Machine-learning estimates, not calculations

Compound; System; Theory; Result
wurtzite gallium nitride; native gallium interstitial adjacent to nitrogen-site chlorine; estimated HSE; binding energy E_b (Fermi energy at mid-gap, positive means attraction) -1.88 eV
4H-silicon carbide; chlorine interstitial adjacent to carbon-site arsenic; ML-HSE; binding energy E_b ((As_C-Cl_i) (q = 0) from As_C (q = +1) + Cl_i (q = -1), positive means attraction) 0.55 eV
ZB indium phosphide; indium-site tin adjacent to indium-site barium; ML-predicted HSE; binding energy E_b (neutral defects, positive means attraction) 1.47 eV
monoclinic hafnium oxide; native oxygen interstitial adjacent to hafnium-site aluminum; ML-HSE; binding energy E_b ((Al_Hf-O_i) (q = +2) from Al_Hf (q = 0) + O_i (q = +2), positive means attraction) 1.24 eV